# ML estimates for real and hypothetical materials (not calculations)

- tetragonal SrPd₂LaP [P4/nmm]: ML-r²SCAN shear modulus 26.9 GPa
- orthorhombic ZnAg₃Sr₄ [Pmm2]: ML-r²SCAN shear modulus 12.9 GPa